Crystal	Method	Remark	Static dielectric constant
Al0.69La0.15Hf0.09Y0.07O1.545 glass	ML-r²SCAN	a learned potential made the glass	12.8
Si0.57Mg0.28B0.15OxNy glass (N/(N+O) = 0.06)	ML-r²SCAN	a learned potential made the glass	5.67
Zn0.66Ge0.23Si0.11O1.34 glass	ML-r²SCAN	a learned potential made the glass	10.5
Ta0.85Ti0.15O2.425 glass	ML-r²SCAN	a learned potential made the glass	20.4